* KTa0.25Nb0.75O3–KNbO3 heterointerface, (001) orientation, at the in-plane lattice constant of SrTiO3: an ML model of a dielectric-dependent hybrid with spin–orbit coupling (remark: this method failed a lab check) conduction band offset (KNbO3 relative to KTa0.25Nb0.75O3) -0.09 eV